According to ML-HSE06+SOC, an Al0.8125In0.1875Sb/Ga0.75In0.25As heterostructure on AlAs0.25Sb0.75(001) (remark: this method failed a lab check) has a valence band offset (In0.1875Al0.8125Sb relative to In0.25Ga0.75As) of 0.19 eV.
According to ML-HSE06+SOC, CdS0.875Te0.125/Si0.03125Ge0.96875 on GaAs(001) (remark: this method failed a lab check) has a valence band offset (CdS0.875Te0.125 relative to Si0.03125Ge0.96875) of -1.35 eV.
According to ML-HSE06+SOC, an Al0.625Ga0.375As0.125P0.875/Ga0.75In0.25P heterostructure on GaP(001) (remark: this method failed a lab check) has a valence band offset (Al0.625Ga0.375As0.125P0.875 relative to In0.25Ga0.75P) of -0.36 eV.
At the ML-HSE06+SOC level, a GaP0.8125As0.1875/AlP0.9375As0.0625 heterostructure on GaP(001) (remark: this method failed a lab check) shows a valence band offset (GaAs0.1875P0.8125 relative to AlAs0.0625P0.9375) of 0.70 eV.
According to ML-HSE06+SOC, a ZnTe0.375S0.625/AlP0.3125As0.6875 heterostructure on GaAs(110) (remark: this method failed a lab check) has a valence band offset (ZnS0.625Te0.375 relative to AlAs0.6875P0.3125) of 0.02 eV.
At the ML-HSE06+SOC level, a Ga0.6875In0.3125Sb/In0.3125Al0.6875As0.3125Sb0.6875 heterostructure on InP(001) (remark: this method failed a lab check) shows a valence band offset (In0.3125Ga0.6875Sb relative to In0.3125Al0.6875As0.3125Sb0.6875) of 0.57 eV.
According to ML-HSE06+SOC, an AlAs/Si0.5625Ge0.3125Sn0.125 heterostructure on Ge(110) (remark: this method failed a lab check) has a valence band offset (AlAs relative to Si0.5625Ge0.3125Sn0.125) of -0.95 eV.
At the ML-HSE06+SOC level, an Al0.625In0.375N/Zn0.9375Cd0.0625O heterostructure on Al0.5625Ga0.4375N(10−10) (remark: this method failed a lab check) shows a valence band offset (In0.375Al0.625N relative to Cd0.0625Zn0.9375O) of -0.12 eV.